Machine-learning estimates, not calculations

We ran estimated HSE06 on the In_W-Va_W complex in 2H-WSe2 and found that its binding energy (positive if they attract) (In_W(-1) + v_W(-1) → In_W–v_W(-2)) is 0.77 eV. We ran estimated HSE06 on the Al_Mg-Se_O complex in rock-salt MgO and found that its binding energy (positive if they attract) (Fermi level at the valence band's top) is -0.81 eV. We ran ML-predicted r2SCAN on migration of the Te_O–Va_O pair in polar orthorhombic HfO2 (Pca21, orthorhombic) (net charge 0) and found that its migration barrier is 3.11 eV. When the Re_Mo-Te_S complex in 2H-MoS2 is calculated with surrogate HSE06, the binding energy (positive if they attract) (between neutral defects) is 0 eV. We ran estimated HSE06 on migration of the Br_S–Va_S pair in zinc-blende ZnS (F-43m, cubic) (singly positive) and found that its migration barrier is 2.65 eV. When migration of the Re_Pt–Va_Pt pair in fcc Pt (Fm-3m, cubic) is calculated with ML-predicted r2SCAN, the migration barrier is 1.75 eV. We ran ML-HSE06 on the Fe_Ga-Y_Ga complex in ZB GaAs (remark: shallow levels aren't counted) and found that its transition level above valence band (0/-1) is 0.51 eV. We ran ML-estimated HSE06 on Ga on Sn's site next to interstitial Mn in alpha-SnO (P4/nmm) and found that its binding energy (positive if they attract) (between neutral defects) is 1.21 eV.